Estimates for ideal, clean interfaces

Task: estimate the ML-estimated r²SCAN+rVV10 result for R-3m Bi(0001) on Pm-3m KMgH3(110) (remark: this method failed a lab check: work of separation).
Answer: work of separation 0.28 J/m²

Task: estimate the ML-estimated r²SCAN+rVV10 result for Pnma Co2Si(001) on Pm-3m Sr3SnO(100).
Answer: work of separation 2.11 J/m²

Q: What does ML-estimated r²SCAN+rVV10 give for F-43m BeS (110) covered by Pm-3n W (100) (remark: this method failed a lab check: work of separation)?
A: The work of separation is 2.05 J/m².

Q: What does ML-estimated r²SCAN+rVV10 give for Pm-3m LaMg (100) covered by Pm-3m LaCd (110)?
A: The work of separation is 1.5 J/m².

Task: estimate the ML-estimated r²SCAN+rVV10 result for Cmme Pb2OClF (010) covered by Pbam PbZrO3 (001).
Answer: work of separation 0.64 J/m²

Task: estimate the ML-estimated r²SCAN+rVV10 result for Pnma LaInO3 (110) covered by Pm-3m Pd3Sn (110) (remark: this method failed a lab check: work of separation).
Answer: work of separation 1.31 J/m²

Task: estimate the ML-estimated r²SCAN+rVV10 result for Cmc21 MoP2(111) on P63/mmc V2AlC(0001).
Answer: work of separation 4.54 J/m²

Task: estimate the ML-estimated r²SCAN+rVV10 result for Pm-3n W (110) covered by R-3m MoB2 (10-11).
Answer: work of separation 5.37 J/m²